ML estimates (not first-principles results)

Hg6Te4SeS [Ama2, orthorhombic] by ML-GW (G0W0 from r2SCAN) -> estimated least direct gap with spin-orbit coupling 0.29 eV
Ca2GeTe4 [Pnma, orthorhombic] by ML-r2SCAN+rVV10 -> estimated least direct gap with spin-orbit coupling 1.02 eV
K2SnSc2Se6 [C2/m] by ML-r2SCAN+rVV10 -> estimated least direct gap with spin-orbit coupling 1.24 eV
BeZn4HgTe6 [C222, orthorhombic] by ML-HSE06 -> estimated least direct gap with spin-orbit coupling 1.75 eV
LaHI2 [R3m, rhombohedral] by ML-HSE06 -> estimated least direct gap with spin-orbit coupling 3.91 eV
NbTlCs2Te4 [C2/m, monoclinic] by ML-r2SCAN+rVV10 -> estimated least direct gap with spin-orbit coupling 1.28 eV
Na2RbP [Pmmn, orthorhombic] by ML-HSE06 -> estimated least direct gap with spin-orbit coupling 0.94 eV
SnAg2BaSe4 [Ama2, orthorhombic] by ML-r2SCAN+rVV10 -> estimated least direct gap with spin-orbit coupling 1.06 eV